Within ML-r2SCAN+rVV10, orthorhombic YGe3(010) on an orthorhombic AgCu2PS4(010) substrate (remark: this method failed a lab check) is found to have a W_sep of 1.8 J m-2.
C49-TiSi2 on O-terminated diamond(110) was studied in ML-r2SCAN with HSE06 band edges (remark: this method failed a lab check), where its Schottky barrier Φ_n equals 3.2 eV.
non-crystalline B0.46Bi0.27La0.27O1.09N0.27 was studied in ML-r2SCAN+rVV10 (remark: a learned potential made the glass), where its ρ equals 5.8 g/cm^3.
Fe3W in contact with a-HfO2, interfacial oxygen 4.5 nm⁻² was studied in ML-r2SCAN meta-GGA (remark: a learned potential made the glass), where its work of separation W_sep without relaxation equals 2.9 J m-2.
HfGeO4 (I4_1/a) (at 300 K) was studied in ML-r2SCAN meta-GGA, where its κ_L (isotopically pure) equals 13 W/m-K.
Va_{O} migration in HgO (P6_3mc) (ion charge: -2, path: the easiest) was studied in ML-HSE06 on a learned potential's paths, where its diffusion barrier equals 0.7 eV.
CoAl(110) on KTaO3(110) (cubic perovskite structure) was studied in ML-r2SCAN+rVV10 (remark: this method failed a lab check), where its W_sep equals 1.1 J m-2.
IrNiSe4 (P3_1) was studied in ML-r2SCAN+rVV10, where its bulk modulus K equals 97 GPa.
Cr2ZnS4 (Fd-3m) was studied in ML-r2SCAN and r2SCAN+rVV10, where its total (electronic + ionic) dielectric constant equals 11.
Within ML-r2SCAN meta-GGA, Ga2Ni5Ca (Immm) is found to have a shear modulus μ of 57 GPa.
Within ML-r2SCAN meta-GGA, Na8Sn5S11 (C2/m) is found to have a bulk modulus K of 30 GPa.
amorphous Al64La36 oxynitride with 19% N was studied in ML-r2SCAN+rVV10 (remark: a learned potential made the glass), where its E_form equals -3.0 eV per atom.
Nb4LaKO12 (Amm2) was studied in ML-r2SCAN meta-GGA (remark: without LO-TO splitting), where its maximum zone-center phonon frequency (no LO-TO splitting) equals 921 cm⁻¹.
Within ML-r2SCAN+rVV10, a TeSe2(001) slab (P1) is found to have a specific surface energy of 0.2 J m-2.
Li on Be's site in BeS (F-43m) was studied in ML-DD-RSH-CAM (remark: further charges may be stable), where its trap level E_t − E_v (0/-) equals 0.9 eV.
a GaCoNb4(021) slab (Cmmm) was studied in ML-r2SCAN meta-GGA, where its work function φ equals 4.0 eV.